Learned estimates of DFT results for materials that may not exist.

compound & space group & case & method & remark & result \\
\hline
Ga4Al5V & P4/mmm & - & ML-DFT (r2SCAN) & - & plasma frequency along the direction where it is highest 5.72 eV \\
Mn3AgZn4 & R-3m & - & ML-DFT (r2SCAN) & - & E(lowest non-FM order) − E(FM) -31 meV per magnetic atom \\
ReMgN3 & I41/amd & - & ML-DFT (r2SCAN) & - & cv at 298 K 0.356 J/(g K) \\
BaF2 (110)/CaGeN2 (110) interface & - & - & ML-r2SCAN+rVV10 & - & minimum distance across the interface d_min 1.99 Å \\
NZr6 & P4/mmm & - & ML-DFT (r2SCAN) & - & reflectivity for light of wavelength 450 nm 53.2 % \\
Mn8Nb7 & P4/mmm & - & ML-DFT (r2SCAN) & - & Young's modulus 196 GPa \\
CdCr6V3MgBaO22 & I4mm & - & ML-r2SCAN+U & - & volume per atom 11.0 Å^3/atom \\
Sc2Pd3Sr8 & Cmmm & - & ML-DFT (r2SCAN) & - & interband contribution to ε2 at 5 eV 2.88 \\
SrCa4Ce & P4/mmm & - & ML-DFT (r2SCAN) & - & degree of transport spin polarisation -4 % \\
LuTl2KF6 & I4/m & - & ML-r2SCAN shifted to the HSE06 gap & - & photovoltaic efficiency limit of a 0.5 μm film from direct optical transitions 0.0 % \\
Ga3LaO6 & C2 & - & ML-DFT (r2SCAN) & - & longitudinal e_max 1.37 C/m² \\
a-Zr21.4P5.5Hf5.5O67.6 & - & - & ML-r2SCAN+rVV10 & a learned potential made the glass & average nearest-neighbor bond length 2.063 Å \\
AlGaN2 (10-10)/Cr3Si interface & - & - & ML-r2SCAN with HSE06 band edges & this method failed a lab check & Schottky barrier to the valence band 2.55 eV \\
Mn4Cu3NaO12 & Im-3 & - & ML-r2SCAN+U & - & C12 134 GPa \\
AsPS4 & R3 & - & ML-r2SCAN+rVV10 & - & electron effective mass along [001] 2.62 m0 \\
BaRa2O3 & P-3m1 & - & ML-DD-r2SCANH with spin-orbit coupling & - & offset of the lowest direct gap above the band gap computed with DD-r²SCANH 0.013 eV \\
LaCuGe & Imm2 & - & ML-DFT (r2SCAN) & - & ρλ product along the least favorable axis 82 ×10⁻¹⁶ Ω m² \\
Al2Ga2Sr3 & C2/m & - & ML-DFT (r2SCAN) & - & T_Debye 272 K \\
SnRuFeNd & F-43m & - & ML-DFT (r2SCAN) & - & density of states at the Fermi energy 0.542 per eV per atom \\
AgCe2As2N & C2/m & - & ML-DFT (r2SCAN) & - & electrical resistivity times electron mean free path (ρ·λ) for transport along the best axis 130 ×10⁻¹⁶ Ω m² \\
Fe3VCa4Na3F22 & C2/c & temperature: 300 K & ML-r2SCAN+U & - & frequency at 50% cumulative lattice thermal conductivity 51.7 cm^-1 \\
ordered Bi2Te0.5Se1.5S & Pnma & - & ML-r2SCAN+rVV10 shifted to the HSE06 gap & - & optical absorption coefficient for vertical transitions at a wavelength of 589 nm 25.5 per μm \\
SnCo2La8 & C2/m & - & ML-DFT (r2SCAN) & - & plasma frequency along the direction where it is highest 2.26 eV \\
Cr4Mn3Na3As2Se14S7 & P-1 & - & ML-r2SCAN+U & - & predicted smallest direct gap 0.83 eV \\